Surrogate-model predictions

rutile tin dioxide (space group P4_2/mnm), titanium on the tin site paired with a tin vacancy (Ti_Sn–V_Sn) | surrogate HSE06 | complex binding energy (neutral pair from neutral constituents, energy released on pairing) 1.02 eV
β-Ga2O3 (space group C2/m), Al on Ga's site next to P on O's site | ML-estimated HSE06 | complex binding energy ((Al_Ga-P_O)⁺ from Al_Ga⁰ + P_O⁺, energy released on pairing) -0.16 eV